Machine-learning estimates, not calculations

According to ML-HSE06, the nearest-neighbour pair of the Zr_Sn substitutional defect and the Si_Sn substitutional defect in rutile SnO2 (remark: shallow levels aren't counted) has a transition level above valence band (+1/0) of 0.65 eV.
At the ML-predicted r2SCAN level, N_i in the +1 charge state in SiC (4H) shows a hopping barrier for long-range diffusion of 2.48 eV.
According to estimated HSE06, Ta occupying one Si site in the first coordination shell of the Y-on-Hf substitution in hafnon, HfSiO4 (remark: shallow levels aren't counted) has a +1/0 level, VBM-referenced of 0.06 eV.
At the ML-estimated r2SCAN level, mobile interstitial B in charge state +1 in CaF2 (Fm-3m) (fluorite-type) shows a migration barrier of 0.95 eV.
According to estimated HSE06, a complex of boron on the tungsten site and a Sn_W substitution in 2H-WS2 (P63/mmc) (remark: shallow levels aren't counted) has a location of ε(-2/-3) above the valence band edge of 1.17 eV.
At the ML-HSE06 level, one Mo atom in place of a host Ga atom next to F at a site normally held by O in monoclinic Ga2O3 shows a charge-neutral pair binding energy of 0.07 eV.
According to ML-r2SCAN, interstitial Br diffusion in ZrSiO4 (I41/amd) (zircon-type, charge -1) has a rate-limiting migration barrier of 0.14 eV.
At the ML-predicted HSE06 level, a pair made of a vanadium interstitial defect and a zirconium substitutional on silicon in beta-N$_4$Si$_3$ shows a binding energy (positive if they attract) (Zr_Si(-1) + vanadium_i(-1) → Zr_Si–vanadium_i(-2)) of 1.11 eV.